Calculated results with some random noise added

approximate HSE06 run on monoclinic HfO2, In at a Hf site paired with La on the Hf site (remark: the host may rearrange around In_Hf–La_Hf(0)) finished: binding energy of the neutral pair = 1.48 eV